ML-r²SCAN+U on a learned potential's paths gives Ag diffusing interstitially in AgCoReO4 (Imma, No. 74) (ion charge: 1, path: the easiest) a migration energy of 0.02 eV.

ML-r²SCAN gives a (012) slab of Mn2Pd6Cd (Pmmm, No. 47) a work function φ of 4.55 eV.

an ML model of the study of adsorption in HSE06 (starting from r²SCAN's structures) gives a (010) slab of Na3Be2ZnP3 (Cmcm, No. 63) a HSE06 ΔE_ads(S) of -0.34 eV.

ML-HSE06 + SOC gives the Al0.875Ga0.125As0.75P0.25/Ge heterojunction, (001) orientation, at the in-plane lattice constant of Si (remark: this method failed a lab check) a conduction band offset of Ge with respect to Al0.875Ga0.125As0.75P0.25 of 0.28 eV.